Estimated by a model fitted to DFT

Compound  Functional  Remark  Result
SrPd5(11-21)/LuPd(110) interface  ML-predicted r2SCAN+rVV10  -  work per unit area to separate the interface into two free surfaces 3.2 J/m2
CuCrO2(1-102)/ZnTe(100) interface  ML-predicted r2SCAN+rVV10  -  work per unit area to separate the interface into two free surfaces 0.8 J/m2
Co2FeSi(110)/Au(100) interface  ML-predicted r2SCAN+rVV10  -  work per unit area to separate the interface into two free surfaces 3 J/m2
P4132 Mo3Al2C(100) on I41/amd MoB(001)  ML-predicted r2SCAN+rVV10  -  work per unit area to separate the interface into two free surfaces 4.3 J/m2
Ti2AlN(0001)/KAlF4(001) interface  ML-predicted r2SCAN+rVV10  this method failed a lab check: work of separation  work per unit area to separate the interface into two free surfaces 0.2 J/m2
FeCo(110)/SiGe(110) interface  ML-predicted r2SCAN+rVV10  this method failed a lab check: work of separation  work per unit area to separate the interface into two free surfaces 3.1 J/m2
Ti2AlC(0001)/MnTe(10-12) interface  ML-predicted r2SCAN+rVV10  this method failed a lab check: work of separation  work per unit area to separate the interface into two free surfaces 2.5 J/m2
P4/mmm MnPt(101) on Pnma PbCl2(101)  ML-predicted r2SCAN+rVV10  this method failed a lab check: work of separation  work per unit area to separate the interface into two free surfaces 0.7 J/m2
In(101)/body-centered cubic W(110) interface  ML-predicted r2SCAN+rVV10  -  work per unit area to separate the interface into two free surfaces 3 J/m2
CuInS2(110)/ZrGeTe4(010) interface  ML-predicted r2SCAN+rVV10  -  work per unit area to separate the interface into two free surfaces 0.4 J/m2
Cu(111)/Co-terminated FeSi-type CoSi(111) stack  ML-predicted r2SCAN+rVV10  this method has passed no lab check, and failed one on pairs that react  reversible work per unit area to separate the interface into two free surfaces 2.9 J/m2
LaRhO3(110)/SrMnO3(111) interface  ML-predicted r2SCAN+rVV10  -  work per unit area to separate the interface into two free surfaces 2.3 J/m2
GaP(110)/CdTe(110) interface  ML-predicted r2SCAN+rVV10  -  work per unit area to separate the interface into two free surfaces 0.6 J/m2
Sb(0001)/TiW(111) [bcc (111)] interface  ML-predicted r2SCAN+rVV10  -  work per unit area to separate the interface into two free surfaces 3.1 J/m2
Ce(111)/zircon-type HfSiO4(100) stack  ML-predicted r2SCAN+rVV10  this method failed a lab check: a work of adhesion's change between two substrates  reversible work per unit area to separate the interface into two free surfaces 1.5 J/m2
MgSiN2(010)/YTaO4(001) interface  ML-predicted r2SCAN+rVV10  -  work per unit area to separate the interface into two free surfaces 2.8 J/m2
Cr3C(010)/rhombohedral LaAlO3(10-11) interface  ML-predicted r2SCAN+rVV10  this method failed a lab check: work of separation  work per unit area to separate the interface into two free surfaces 2.1 J/m2
K3P(10-10)/Li2S(110) interface  ML-predicted r2SCAN+rVV10  -  work per unit area to separate the interface into two free surfaces 0.4 J/m2
SrSb2O6(11-20)/Ge(111) interface  ML-predicted r2SCAN+rVV10  -  work per unit area to separate the interface into two free surfaces 1.7 J/m2
TiGe2(010)/Ni3Si(111) interface  ML-predicted r2SCAN+rVV10  -  work per unit area to separate the interface into two free surfaces 3.1 J/m2
YbSi2(11-21)/ThTe(111) interface  ML-predicted r2SCAN+rVV10  -  work per unit area to separate the interface into two free surfaces 2.4 J/m2
MnPt(101)/TaSi2(0001) interface  ML-predicted r2SCAN+rVV10  -  work per unit area to separate the interface into two free surfaces 3.9 J/m2
Mg(10-10)/Ti3AlC2(0001) interface  ML-predicted r2SCAN+rVV10  -  work per unit area to separate the interface into two free surfaces 2.8 J/m2
P63/mmc Cr2AlC(0001) on Pmn21 Cu2MgSiS4(010)  ML-predicted r2SCAN+rVV10  this method failed a lab check: work of separation  work per unit area to separate the interface into two free surfaces 2 J/m2
F-43m BAs(110) on Fm-3m Rb2O(110)  ML-predicted r2SCAN+rVV10  -  work per unit area to separate the interface into two free surfaces 0.7 J/m2
Ca(111)/Sr-terminated orthorhombic perovskite-type SrZrO3(010) stack  ML-predicted r2SCAN+rVV10  this method failed a lab check: a work of adhesion's change between two substrates  reversible work per unit area to separate the interface into two free surfaces 0.8 J/m2
RuO2(110)/CdTe(100) interface  ML-predicted r2SCAN+rVV10  this method failed a lab check: work of separation  work per unit area to separate the interface into two free surfaces 0.9 J/m2
PdGe(111)/NbPd3(101) interface  ML-predicted r2SCAN+rVV10  -  work per unit area to separate the interface into two free surfaces 3.6 J/m2
R-3m Bi(0001) on Pnma Sb2S3(101)  ML-predicted r2SCAN+rVV10  this method failed a lab check: work of separation  work per unit area to separate the interface into two free surfaces 0.3 J/m2
LaRh(010)/hexagonal Co(0001) interface  ML-predicted r2SCAN+rVV10  -  work per unit area to separate the interface into two free surfaces 2.5 J/m2
P63/mmc Cr2AlC(0001) on F-43m AlP(100)  ML-predicted r2SCAN+rVV10  this method failed a lab check: work of separation  work per unit area to separate the interface into two free surfaces 3.3 J/m2
TiN(100)/Zr3Al3C5(0001) interface  ML-predicted r2SCAN+rVV10  -  work per unit area to separate the interface into two free surfaces 1.8 J/m2